The following values are all machine-learning estimates of the named functional's results, rather than calculations or measurements. Some random noise has been added.

The ML-predicted HSE06 functional places the binding energy (separated minus paired, all defects neutral) for the nearest-neighbour pair of Au at a site normally held by Si and a substitutional Mg atom in silicon at 1.3 eV.
For a substitutional Se atom at an interface site in the amorphous HfO2/Si3Ge(001) stack (remark: an idealized interface; a learned potential made the glass), the interface segregation energy expected from ML-predicted r2SCAN is -1.0 eV.
Result for one Te atom in place of a host As atom and an extra Mn atom between lattice sites in adjacent positions in the In0.5Ga0.5As, with In and Ga in alternate (001) planes (the real alloy is mostly random) lattice, ML-predicted HSE06 level, pair stabilization energy (energy saved by combining two neutral defects into a neutral complex): 0.16 eV.
The segregation energy (final minus initial energy as the dopant leaves the semiconductor interior for the best interface site) that ML-predicted r2SCAN assigns to Se occupying one Si site at the plane of contact between Mn5Ge3 (Mn5Si3 type) and SiGe(110) (remark: an idealized interface) is -2.1 eV.
Question: For the Ni(001)/TiO2(110) (rutile structure) stack with Cl at an areal density of 9.1 nm^-2 between the layers (remark: this method failed a lab check: a work of adhesion's change between two substrates), what is the relaxed work of separation in ML-predicted r2SCAN+rVV10? Answer: 0.44 J/m².
According to ML-predicted HSE06, the pair binding energy (energy of the isolated neutral defects minus that of the neutral pair) for one Se atom in place of a host As atom and Na substituting for Al in adjacent positions in the AlAs (F-43m) lattice equals 2.8 eV.
The ML-predicted HSE06 result for the defect binding energy (pair and separate parts all uncharged, positive means bound) of interstitial Co adjacent to a single Ru atom replacing Cd in zinc-blende CdTe is about 1.5 eV.
Estimated neutral-state binding energy for Sb occupying one S site as a nearest neighbour of Co at an interstitial site in WS2 (P63/mmc) (ML-predicted HSE06): 1.08 eV.
If you need the segregation energy per atom (most stable interface position minus a position inside the semiconductor) for Ta on Ge(111) with an extra Ru atom between lattice sites at the interface (remark: an idealized interface), ML-predicted r2SCAN gives -2.5 eV.
The interface segregation energy for the Hf2Si (CuAl2 type)/Ge(001) heterointerface hosting Si substituting for Ge (remark: an idealized interface), according to ML-predicted r2SCAN, is -0.2 eV.
Entry for the first-neighbour pair formed by Mo on the N sublattice and the Cu interstitial in orthorhombic Si2N2O (remark: all defects neutral): ML-predicted HSE06 defect-pair binding energy = 3.5 eV.
Modelling a defect pair in Ge with an extra Nb atom between lattice sites next to substitutional Be on the Ge site with ML-predicted HSE06, one finds that the neutral binding energy (referenced to the two isolated neutral defects, positive if pairing is favoured) is 2.21 eV.
The ML-predicted HSE06 pair dissociation energy (energy needed to split the neutral pair into isolated neutral defects) for Zr substituting for Ti paired with the Sr monovacancy at nearest-neighbour distance in tetragonal SrTiO3 is about 0.3 eV.
Within the ML-predicted HSE06 approximation, the neutral-pair binding energy (positive when the pair is more stable than its separate neutral parts) for a complex of substitutional Nb on the Si site and a substitutional Pt atom at nearest-neighbour separation in silicon takes the value 2.10 eV.
